Output of a DFT surrogate for materials that may not exist

ML-r2SCAN meta-GGA gives a dilute Cu solute in Pt (space group Fm-3m) a solution energy relative to the elemental solute of -0.45 eV.
ML-r²SCAN+rVV10 gives the (010) facet of CoGd$_{4}$I$_{5}$ (space group P$\bar{1}$, No. 2) an electron work function of 3.43 eV.